Neural-network predictions (not simulated directly).

ZrTiWN4 (Cm) by ML-r2SCAN → atomisation energy per atom 6.66 eV atom⁻¹
NaTlCrO4 (P2_1/m, No. 11) by ML-r2SCAN → atomisation energy per atom 4.38 eV atom⁻¹
Zn3Rh2AuIn3 (P-62m, No. 189) by ML-r2SCAN → atomisation energy per atom 3.14 eV atom⁻¹
SrCu2As (Pnma) by ML-r2SCAN → atomisation energy per atom 3.59 eV atom⁻¹
La3Co4Al2 (C2/m) by ML-r2SCAN → atomisation energy per atom 4.42 eV atom⁻¹
Ni6Pd2Sb (P-1, No. 2) by ML-r2SCAN → atomisation energy per atom 4.34 eV atom⁻¹
Li2ZrWN4 (Pmn2_1, No. 31) by ML-r2SCAN → atomisation energy per atom 5.61 eV atom⁻¹
MnIrTaSe6 (C2/m, No. 12) by ML-r²SCAN+rVV10 → atomisation energy per atom 4.60 eV atom⁻¹